Estimated by a model fitted to DFT

Calculations on a complex of substitutional Na on the Ge sublattice and substitutional Sr on the Ge sublattice in argutite (GeO2) with ML-HSE06 yield a charge-neutral pair binding energy of 2.46 eV.
Calculations on Fe at an interstitial site as a nearest neighbour of the H_i defect in cubic diamond (C) with ML-predicted HSE06 (remark: shallow levels aren't counted) yield a ε(+2/+1) − E_V of 0.04 eV.
Calculations on a Li atom at an interstitial site beside substitutional Pd on the Ge sublattice in germanium with ML-estimated HSE06 (remark: shallow levels aren't counted) yield a E_C − ε(0/-1) of 0.35 eV.
With estimated r2SCAN, we obtain for the Y_Hf-V_Hf pair in the -5 charge state in HfO2 (polar orthorhombic) a kinetic barrier to long-range diffusion of 2.87 eV.
Calculations on the H_i-Ni_i pair in zinc-blende ZnTe with ML-HSE06 (remark: shallow levels aren't counted) yield a transition level above valence band (+2/+1) of 0.05 eV.
Calculations on Lu_int in the +3 charge state in orthorhombic Si2N2O with ML-estimated HSE06 yield a migration enthalpy of 1.43 eV.
With surrogate HSE06, we obtain for a single N interstitial as a nearest neighbour of the Ga monovacancy in wurtzite GaN (remark: shallow levels aren't counted) a +2/+1 level relative to the VBM of 0.73 eV.
With surrogate r2SCAN, we obtain for interstitial vanadium diffusion in α-quartz silicon(IV) oxide in No. 154 (neutral charge state) a migration barrier of 0.79 eV.
With estimated HSE06, we obtain for interstitial P diffusion in BeO in P63mc (wurtzite, charge +5) a migration barrier of 3.57 eV.
With ML-r2SCAN, we obtain for Cu on In moving with a neighbouring V_In in the -5 charge state in In2O3 in Ia-3 (bixbyite) a migration energy of 1.91 eV.
Calculations on scandium on the zirconium site beside a P_O substitution in m-ZrO2 with ML-estimated HSE06 yield a binding energy for all-neutral constituents of 2.62 eV.
Calculations on an As atom occupying a B site paired with Mo substituting for B in cubic BAs in F-43m with surrogate HSE06 yield a binding energy with the Fermi level at the valence band's top of -1.35 eV.
With surrogate HSE06, we obtain for the 1NN complex of Be substituting for Al with Y on the Al sublattice in alpha-Al2O3 in R-3c a complex binding energy for total charge -1 of 0.27 eV.
With ML-predicted HSE06, we obtain for the Nb_Zn-Y_Zn pair in sphalerite ZnSe a binding energy of the complex formed via Nb_Zn(+1) + Y_Zn(+1) → Nb_Zn–Y_Zn(+2) of -0.21 eV.
With estimated HSE06, we obtain for B substituting for Si as a nearest neighbour of the Cl interstitial in diamond cubic Si in Fd-3m a binding energy for E_F pinned at the valence band's top of 0.77 eV.
With estimated HSE06, we obtain for the nearest-neighbour configuration of an extra Mn atom between lattice sites and one Se atom in place of a host P atom in 3C-GaP a binding energy with pair and constituents neutral of 0.54 eV.
Calculations on a Be_i interstitial beside substitutional manganese on the scandium sublattice in cubic Sc2O3 in Ia-3 with ML-predicted HSE06 yield a binding energy (Fermi level at the conduction band's bottom) of 0.92 eV.
Calculations on a complex of a C atom occupying an Y site and a K interstitial in cubic Y2O3 with ML-estimated HSE06 yield a binding energy (positive if they attract) (Fermi level at mid-gap) of 0.63 eV.
Calculations on Al replacing a Si atom paired with a Re atom occupying a Si site in hafnon (HfSiO4) with estimated HSE06 yield an association energy for Al_Si(-1) + Re_Si(-2) → Al_Si–Re_Si(-3) of -0.55 eV.
With ML-estimated HSE06, we obtain for a nearest-neighbor pair of an extra, interstitial Cr atom and substitutional F on the O sublattice in Hf0.5Zr0.5O2 in hafnia's polar orthorhombic form, with Hf and Zr in alternate (001) planes a neutral complex dissociation energy of 0.8 eV.
Calculations on the first-neighbour pair formed by an interstitial Fe atom and the B-on-Al substitution in wurtzite AlN in P63mc with ML-estimated HSE06 (remark: shallow levels aren't counted) yield a transition level for 0/-1 relative to the VBM of 5.48 eV.
With ML-predicted r2SCAN, we obtain for diffusing Ru interstitials with charge +2 in BN (hexagonal) a rate-limiting migration barrier of 0.7 eV.
With ML-estimated r2SCAN, we obtain for As interstitial with charge +5 in crystalline InGaZnO4, with Ga and Zn ordered in rows a kinetic barrier to long-range diffusion of 1.97 eV.
Calculations on a single Cl atom replacing O and one Fe atom in an interstitial position on neighbouring sites in B4 ZnO with ML-predicted HSE06 yield an energy released by the reaction Cl_O(+1) + Fe_i(0) → Cl_O–Fe_i(+1) of -0.14 eV.